Crystal  Space group  System  Theory  Work function [eV]
tetragonal Cu4NpZn8  I4/mmm  (110) facet  ML-DFT (r2SCAN)  4.25